Estimated by a model fitted to DFT

{"formula": "wurtzite GaN", "sg": "P63mc", "case": "F_i-O_i pair", "xc": "estimated HSE06", "binding energy at E_F = the valence band's top [eV]": 0.92}
{"formula": "monoclinic HfO2", "case": "complex of substitutional Si on the O sublattice and Ta in place of one Hf atom", "xc": "estimated HSE06", "remark": "shallow levels aren't counted", "transition level below conduction band (0/-1) [eV]": 2.62}
{"formula": "3C-SiC", "case": "As_Si bound to a nearest-neighbour Si vacancy with charge +2", "xc": "ML-r2SCAN", "migration enthalpy [eV]": 6.54}
{"formula": "α-Al2O3", "case": "complex of Nb in place of one Al atom and a N_i interstitial", "xc": "ML-HSE06", "energy released by the reaction Nb_Al(-2) + N_i(-1) → Nb_Al–N_i(-3) [eV]": 0.2}
{"formula": "α-quartz SiO2", "sg": "P3221", "case": "copper atom at an interstitial site beside germanium replacing a silicon atom", "xc": "surrogate HSE06", "binding energy in the neutral charge state [eV]": 1.27}
{"formula": "ZrO2", "sg": "P21/c", "case": "Cu_Zr with a neighbouring V_Zr carrying total charge -6, monoclinic", "xc": "ML-predicted r2SCAN", "hopping barrier for long-range diffusion [eV]": 2.29}
{"formula": "cubic Y2O3", "sg": "Ia-3", "case": "nearest-neighbor pair of an O atom at an interstitial site and substitutional Cu on the Y sublattice", "xc": "ML-estimated HSE06", "energy released by the reaction Cu_Y(-2) + O_i(-2) → Cu_Y–O_i(-4) [eV]": -0.92}
{"formula": "diamond cubic Si", "sg": "Fd-3m", "case": "extra Ni atom between lattice sites with a single Pd atom replacing Si as its nearest neighbour", "xc": "ML-predicted HSE06", "binding energy (positive if they attract) (Pd_Si(-1) + Ni_i(0) → Pd_Si–Ni_i(-1)) [eV]": 0.53}